All results below come from a machine-learned surrogate that estimates what the named method would give; none is a calculation or measurement. Some random noise has been added.

The surrogate HSE06 functional places the pair binding energy for a pair of adjacent defects in fluorite CaF2 comprising the Zn interstitial and substitutional Sr on the Ca site (remark: all defects neutral) at 1.11 eV.
As for the nearest-neighbour configuration of Mo at an interstitial site and the W interstitial in hafnon, HfSiO4, the neutral-state binding energy with surrogate HSE06 comes out at 1.9 eV.
If you need the association energy (energy released on pairing, with all species neutral) for zircon, ZrSiO4 containing interstitial B and C on the Si sublattice as nearest neighbours, surrogate HSE06 gives about 3.38 eV.
Property: pair binding energy (neutral charge states, negative if unbound); system: orthorhombic Si2N2O containing a single H atom replacing O and an empty N lattice site as nearest neighbours; surrogate HSE06 value: about 0.7 eV.
Surrogate HSE06 puts the binding energy (drop in energy from two distant neutral defects to one neutral pair) for Hf substituting for Si directly beside an extra Al atom between lattice sites in 4H-SiC at about 0.72 eV.
According to surrogate HSE06, the defect-defect binding energy for bulk 2H-WSe2 containing a single Te atom replacing Se and Cr at a site normally held by W as nearest neighbours (remark: all defects neutral) equals about 0.47 eV.
Evaluating the neutral binding energy (referenced to the two isolated neutral defects, positive if pairing is favoured) for bixbyite In2O3 with S on the O sublattice sitting right next to one Te atom in place of a host O atom with surrogate HSE06 gives about 0.1 eV.
System: one O atom in an interstitial position in the first coordination shell of Se substituting for O in α-quartz SiO2; functional: surrogate HSE06; neutral complex binding energy: 1.6 eV.
At the surrogate HSE06 level, the defect-pair binding energy (all species neutral, positive for attraction) for Sb substituting for N and one Ba atom in place of a host Ga atom on neighbouring sites in GaN (P63mc) is -0.1 eV.
The entry for SnO containing a single F interstitial and one Ru atom in place of a host Sn atom as nearest neighbours records the surrogate HSE06 binding energy (neutral pair relative to its separate neutral parts, positive if bound) as about 1.0 eV.
For a system consisting of an extra vanadium atom between lattice sites directly beside an extra W atom between lattice sites in wurtzite GaN (remark: all defects neutral), the surrogate HSE06 binding energy is 2.7 eV.
In the case of the defect formed when the V_O defect captures the Au interstitial in monoclinic HfO2 (remark: all defects neutral), the pair binding energy from surrogate HSE06 is 5.7 eV.
At the surrogate HSE06 level, the binding energy (energy released when two neutral defects form a neutral pair) for the C_O substitutional defect and one B atom in place of a host Cu atom side by side in cuprite Cu2O is 2.1 eV.
The surrogate HSE06 data give the defect-defect binding energy for Na at a site normally held by W next to an interstitial Li atom in bulk 2H-WSe2 (remark: all defects neutral) as 1.6 eV.
For one Sc atom in an interstitial position in the first coordination shell of the Ni-on-In substitution in InGaAs2, the neutral complex binding energy at the surrogate HSE06 level of theory is about 1.3 eV.
Surrogate HSE06 defect binding energy (pair and separate parts all uncharged, positive means bound) for 4H-SiC with a single Ca atom replacing Si sitting right next to substitutional N on the C site: about 3.4 eV.
According to surrogate HSE06, the defect-pair binding energy (all species neutral, positive for attraction) for a pair of adjacent defects in MoS2 (P63/mmc) comprising interstitial Cl and an extra Nb atom between lattice sites equals about 1.9 eV.
